# Approximate values from a learned model for possibly hypothetical materials (not calculations)

| Compound | Space group | Method | Remark | Result |
|---|---|---|---|---|
| amorphous Si71Al20Sr9 oxide | - | ML-r²SCAN+rVV10 | a learned potential made the glass | Young's modulus 70 GPa |
| P63/mmc NiSb(10-10) on I4/m Ga2Te5(100) | - | ML-r²SCAN+rVV10 | this method failed a lab check | work of separation 0.48 J/m² |
| amorphous Ta₂O₅-HfO₂-Sc₂O₃ (molar ratio 30.1:60.1:9.8) | - | ML-r²SCAN | a learned potential made the glass | static dielectric constant 18.9 |
| MgCu₂F₆ | P2₁/c | ML-r²SCAN | - | static dielectric constant 5.74 |